Estimates for ideal, clean interfaces

AgMg(110)–rock salt-structured LiF(110) interface; surrogate r2SCAN+rVV10 (remark: this method failed a lab check: a work of adhesion's change between two substrates); ideal work of separation (W_sep) 0.68 J/m²
Sn(101) on a PbI2(0001) [4H polytype] substrate; surrogate r2SCAN+rVV10 (remark: this method failed a lab check: work of separation); separation work 0.25 J/m²